Estimates, from a fitted model

# ML-estimated band gap [electron volts]; ML-estimated volume per atom [Å³]; ML-estimated melting point [kelvin]; ML-estimated θ_D [kelvins]
Li5InSe4: 2.90, 21.0, 1268, 273
NdDyO3: 5.18, 14.71, 2461, 400
MgTe0.25O0.75: 3.31, 14.77, 2001, 453
Ag2V2K4SiO10: 2.61, 15.91, 1058, 287
Nb2Pr2O7Br2 (C2/m, No. 12): 3.38, 15.95, 1704, 337
CuBaO: 1.92, 20.7, 1438, 247
BaLi2Zn2Ni2P4: 0.72, 16.91, 1309, 351
KGdO2 (R-3m, No. 166): 5.28, 16.68, 2121, 374